Neural-network predictions for known or invented materials (not first-principles results)

We ran ML-r²SCAN and r²SCAN+rVV10 on Ge1 Se4 Sr3 (space group Pmn2₁, #31) and found that its static dielectric constant κ is 22.5.
When AgMn(IO3)4 (space group P-1) is calculated with ML-r²SCAN and r²SCAN+rVV10, the static dielectric constant κ is 11.5.
When Tb₃CoGaS₇ (terbium cobalt gallium sulfide) (space group P6₃, #173) is calculated with ML-r²SCAN and r²SCAN+rVV10, the static dielectric constant κ is 15.9.
We ran ML-r²SCANh on Al1 Sb1 Se1 Zn1 (space group Pmn2₁, #31) and found that its static dielectric constant κ is 10.3.
We ran ML-r2SCAN meta-GGA on RaLu2O4 (space group Pnma) and found that its static dielectric constant κ is 18.3.
We ran ML-r²SCAN+U and HSE06 on Au3Cr7O12 (space group C222) and found that its static dielectric constant κ is 10.3.
We ran ML-r2SCAN meta-GGA on Be₄ThN₄ (beryllium thorium nitride) (space group P4/nbm, #125) and found that its static dielectric constant κ is 22.1.
When K₆MnO₄ (potassium manganese oxide) (space group P6₃mc, #186) is calculated with ML-r²SCAN+rVV10 and HSE06, the static dielectric constant κ is 8.3.